Rough figures, taken from calculations and perturbed at random.

This section concerns the a-HfO2/GaN interface (remark: a learned potential made the glass; this method failed a lab check: barrier for electrons), whose electron barrier from GaN into HfO2 in approximate r2SCAN with hybrid band edges is 2.55 eV.
The n-type Schottky barrier obtained with approximate r2SCAN with HSE06 band edges for CaGe2 on CdSe(0001) (remark: this method failed a lab check: a barrier's change between two contacts on one III–V crystal; this method failed a lab check: a barrier's change between two nitrides or other such compounds on Si or Ge) is -0.87 eV.
The n-type Schottky barrier that approximate r2SCAN+rVV10 with HSE06 band edges assigns to P6/mmm YSi2(11-20) on top of Pmn21 Cu3AsS4(010) (remark: this method failed a lab check: a barrier's change between two metals on one substrate) is about 0.3 eV.
The table lists the approximate r2SCAN+rVV10 with HSE06 band edges n-type Schottky barrier for P4/nmm ZrSiSe(001) on I23 Bi12SiO20(100) (remark: this method failed a lab check: a barrier's change between two metals on one substrate) as about 0.76 eV.
The approximate r2SCAN with hybrid band edges prediction for the electron barrier from GaN into Hf0.6Sm0.4O1.8 of the a-Hf0.6Sm0.4O1.8/GaN interface (remark: a learned potential made the glass; this method failed a lab check: barrier for electrons; 4f levels left out) is 1.99 eV.
Going by approximate r2SCAN with HSE06 band edges, the n-type Schottky barrier for VN/Cd2SeTe(001) (remark: this method failed a lab check: a barrier's change between two contacts on one III–V crystal; this method failed a lab check: a barrier's change between two nitrides or other such compounds on Si or Ge) should be -0.50 eV.
The short answer is that the approximate r2SCAN+rVV10 with HSE06 band edges n-type Schottky barrier for Cu(001) in contact with corundum-type Al2O3(0001) is about 5.39 eV.
The approximate r2SCAN with HSE06 band edges value of the n-type Schottky barrier for V/H-terminated diamond(100) (remark: this method failed its lab check) is 4.68 eV.
System: VS2/1L-HfSe2 (remark: this method failed a lab check: a barrier's change between two contacts, against spectra); functional: approximate r2SCAN+rVV10 with HSE06 band edges; n-type Schottky barrier: about 0.37 eV.
The approximate r2SCAN with HSE06 band edges prediction for the n-type Schottky barrier of ErGa2/GaN(10-10) (remark: this method failed its lab check; 4f levels left out) is about 0.23 eV.
The predicted n-type Schottky barrier for W2B/c-BN(001) (remark: this method failed its lab check), using approximate r2SCAN with HSE06 band edges, is about 3.39 eV.
Property: n-type Schottky barrier; system: WSi2(110)/1L-BiOCl (remark: the sheet didn't stay whole; this method failed a lab check: a barrier's change between two contacts, against spectra); approximate r2SCAN+rVV10 with HSE06 band edges value: -0.31 eV.
According to approximate r2SCAN+rVV10 with HSE06 band edges, the n-type Schottky barrier for I4/mmm MoSi2(110) on top of P-3m1 Pd3P2S8(0001) (remark: this method failed a lab check: a barrier's change between two metals on one substrate) equals about 0.64 eV.
With the approximate r2SCAN with HSE06 band edges functional, the n-type Schottky barrier for ZrNi2Si2/CdS(000-1) (remark: this method failed its lab check) works out to about 0.47 eV.
Result for Ta2C/H-terminated diamond(111) (remark: this method failed its lab check), approximate r2SCAN with HSE06 band edges level, n-type Schottky barrier: about 3.09 eV.
At the approximate r2SCAN with HSE06 band edges level, the n-type Schottky barrier for La5Si3/Si(111), with Al segregation (remark: this method failed its lab check) is about 0.47 eV.
Approximate r2SCAN with HSE06 band edges puts the n-type Schottky barrier for La5Si3/Si(111), with Li segregation (remark: this method failed its lab check) at -0.15 eV.
